The following values are all machine-learning estimates of the named functional's results, rather than calculations or measurements. Some random noise has been added.

The entry for a single B atom replacing Si at the interface of Nb3Ga2 (relaxed from COD 1523839) on Si(110) (remark: an idealized interface) records the estimated r2SCAN segregation energy (negative when the best interface site is more stable than a site inside the semiconductor) as -0.8 eV.
In this work, the pair binding energy (neutral charge states, negative if unbound) for the Ga monovacancy with Sb substituting for As as its nearest neighbour in zinc-blende GaAs at the estimated HSE06 level is 0.66 eV.
Next is Sn(100) in contact with α-MoB-type MoB(110) across an interface containing P impurities at 8.1e14 cm⁻² (remark: not checked against measurements), where estimated r2SCAN puts the relaxed work of separation (impurity left on the energetically preferred surface) at about 0.3 J/m2.
Entry for Zn at a site normally held by Si located at the Si(111)/Ru boundary (remark: an idealized interface): estimated r2SCAN interfacial dopant segregation energy = -2.06 eV.
For a system consisting of Cr at an interstitial site added to a vacancy whose nearest neighbours include four Al in silicon (remark: all defects neutral), the estimated HSE06 incremental interstitial binding energy is 2.3 eV.
The short answer is that the estimated r2SCAN interface segregation energy for the Sc5Si3/Si(111) interface with Te on the Si sublattice (remark: an idealized interface) is about -2.55 eV.
With the estimated HSE06 functional, the neutral complex binding energy for Pd on the Si sublattice in the first coordination shell of a single Ag atom replacing Ge in SiGe, ordered as zinc blende (the real alloy is random) works out to 0.9 eV.
Note that the estimated r2SCAN relaxed work of separation (cost per unit area of detaching the film, with the impurity on the more favourable face) for the K(110)/wurtzite-type GaN(10-10) interface after the addition of an amount of Zr equivalent to 1.08 ML (remark: not checked against measurements) is 0.62 J/m².
The estimated HSE06 number for the complex binding energy (sum of the two neutral formation energies minus that of the neutral pair) of one Br atom in place of a host S atom as a nearest neighbour of the Mg-on-Zn substitution in zinc-blende ZnS is about 0.87 eV.
Our estimated HSE06 estimate of the pair stabilization energy (energy saved by combining two neutral defects into a neutral complex) for the 1NN complex of S at a site normally held by Ge with Ni on the Si sublattice in SiGe (F-43m) is 2.6 eV.
Note on Be on the Si sublattice placed at the MgPd (relaxed from COD 1538006)-on-Si(111) interface (remark: an idealized interface): best-site segregation energy with estimated r2SCAN is -1.5 eV.
Note on the Li interstitial with the Nb interstitial as its nearest neighbour in hexagonal La2O3: neutral binding energy (referenced to the two isolated neutral defects, positive if pairing is favoured) with estimated HSE06 is 0.3 eV.
[estimated r2SCAN] The interface segregation energy for Zr at an interstitial site at an interface site in the WN/Si(110) stack (remark: an idealized interface) is about -3.1 eV.
The value we adopt for the estimated HSE06 defect-pair binding energy of the Al interstitial next to one Pt atom in place of a host Ge atom in Ge (remark: all defects neutral) is 2.1 eV.
Evaluating the interfacial work of separation (both surfaces relaxed, impurity retained by the one that binds it more strongly) for Li(110) deposited over 1/4 ML of N on wurtzite-type AlN(11-20) (remark: not checked against measurements) with estimated r2SCAN gives 1.80 J/m2.
At the estimated HSE06 level, the pair binding energy for a pair of adjacent defects in wurtzite GaN comprising one Ta atom in an interstitial position and the N vacancy (remark: all defects neutral) is 2.7 eV.
